README: all listed values are machine-learned estimates of what the stated method would give and should not be cited as calculations or measurements. Some random noise has been added.

We consider a complex of one vacancy and one In and three Se on adjoining lattice sites in Ge (Fd-3m) (remark: all defects neutral), for which the ML-estimated HSE06 total cluster binding energy is 7.08 eV.
The ML-estimated HSE06 prediction for the pairwise binding energy of interstitial Nb with a single F atom replacing Si as its nearest neighbour in Si (remark: all defects neutral) is 3.1 eV.
The ML-estimated HSE06 data give the interstitial-to-cluster binding energy for the Mo interstitial added to a cluster of four S substituted next to a vacancy in Ge (remark: all defects neutral) as about 2.0 eV.
For the dopant-decorated vacancy BSV in germanium, the total neutral-cluster binding energy expected from ML-estimated HSE06 is 2.69 eV.
The ML-estimated HSE06 data give the complex binding energy (sum of the two neutral formation energies minus that of the neutral pair) for Ta at a site normally held by Si adjacent to the Hf_Ge substitutional defect in SiGe (F-43m) as 2.3 eV.
The ML-estimated HSE06 data give the binding energy (drop in energy from two distant neutral defects to one neutral pair) for an extra Al atom between lattice sites next to an extra N atom between lattice sites in Si as 2.75 eV.
For a system consisting of the nearest-neighbour configuration of the Co_i defect and one Nb atom in an interstitial position in germanium, the ML-estimated HSE06 pair dissociation energy (energy needed to split the neutral pair into isolated neutral defects) is about 1.4 eV.
We consider one Bi atom in place of a host Si atom as a nearest neighbour of Re at a site normally held by Ge in SiGe, ordered as zinc blende (the real alloy is random) (remark: all defects neutral), for which the ML-estimated HSE06 defect-pair binding energy is 0.78 eV.
The table lists the ML-estimated HSE06 neutral complex binding energy for the nearest-neighbour configuration of an interstitial Pd atom and Zr substituting for Si in SiGe as 1.7 eV.
Within the ML-estimated HSE06 approximation, the binding energy (drop in energy from two distant neutral defects to one neutral pair) for the Au_i defect and an interstitial Ru atom side by side in SiGe takes the value about 1.1 eV.
The predicted interstitial trapping energy (energy before capture minus energy after, neutral charge states throughout) for Pt at an interstitial site held at a vacancy with two S on neighbouring lattice sites in Ge (Fd-3m), using ML-estimated HSE06, is 2.4 eV.
The ML-estimated HSE06 data give the capture energy (drop in energy on adding one neutral interstitial to the neutral cluster) for a vacancy whose nearest neighbours include two B in germanium after capturing the Co_i defect as 3.57 eV.
